Task: estimate the ML-r2SCAN+rVV10 with HSE06 band edges result for ML MoSSe (Se side down)/NbS$_2$ (remark: this method failed a lab check).
Answer: Schottky barrier Φ$_n$ 1.84 eV

Q: What does ML-r2SCAN+rVV10 with HSE06 band edges give for ML GeSe/Mo(110) (remark: this method failed a lab check)?
A: The Schottky barrier Φ$_n$ is 0.96 eV.

Task: estimate the ML-r2SCAN+rVV10 with HSE06 band edges result for ML MoS$_2$/TiSe$_2$ (remark: this method failed a lab check).
Answer: Schottky barrier Φ$_n$ 1.24 eV

Q: What does ML-r2SCAN+rVV10 with HSE06 band edges give for ML WSSe (Se side down)/Al(100) (remark: this method failed a lab check)?
A: The Schottky barrier Φ$_n$ is 1.07 eV.

Q: What does ML-r2SCAN+rVV10 with HSE06 band edges give for monolayer SnSe on Ga(010) (remark: this method failed a lab check)?
A: The Schottky barrier Φ$_n$ is 0.71 eV.

Q: What does ML-r2SCAN+rVV10 with HSE06 band edges give for ML phosphorene/IrO$_2$(110) (remark: this method failed a lab check)?
A: The Schottky barrier Φ$_n$ is 0.30 eV.

Q: What does ML-r2SCAN+rVV10 with HSE06 band edges give for ML BiOBr/CoSi$_2$(111) (remark: this method failed a lab check)?
A: The Schottky barrier Φ$_n$ is 0.07 eV.

Q: What does ML-r2SCAN+rVV10 with HSE06 band edges give for ML BiOBr/CuZn(110) (remark: this method failed a lab check)?
A: The Schottky barrier Φ$_n$ is -0.25 eV.

Task: estimate the ML-r2SCAN+rVV10 with HSE06 band edges result for monolayer HfSe2 on Y(0001) (remark: this method failed a lab check).
Answer: Schottky barrier Φ$_n$ 0.17 eV

Task: estimate the ML-r2SCAN+rVV10 with HSE06 band edges result for ML GaS/Hf(10$\bar{1}$0) (remark: this method failed a lab check).
Answer: Schottky barrier Φ$_n$ 1.76 eV

Task: estimate the ML-r2SCAN+rVV10 with HSE06 band edges result for ML GaTe/Sn(101) (remark: this method failed a lab check).
Answer: Schottky barrier Φ$_n$ 0.62 eV

Task: estimate the ML-r2SCAN+rVV10 with HSE06 band edges result for monolayer WSi2N4 on Ru(11-20) (remark: this method failed a lab check).
Answer: Schottky barrier Φ$_n$ 0.57 eV

Task: estimate the ML-r2SCAN+rVV10 with HSE06 band edges result for ML BiOCl/ZrSiTe (remark: this method failed a lab check).
Answer: Schottky barrier Φ$_n$ 0.21 eV

Q: What does ML-r2SCAN+rVV10 with HSE06 band edges give for ML ZrS$_2$/ZrC(100) (remark: this method failed a lab check)?
A: The Schottky barrier Φ$_n$ is 0.27 eV.

Q: What does ML-r2SCAN+rVV10 with HSE06 band edges give for ML SnS/NbC(100) (remark: this method failed a lab check)?
A: The Schottky barrier Φ$_n$ is 0.60 eV.

Q: What does ML-r2SCAN+rVV10 with HSE06 band edges give for monolayer Bi2Te3 on Sn(100) (remark: this method failed a lab check)?
A: The Schottky barrier Φ$_n$ is -0.65 eV.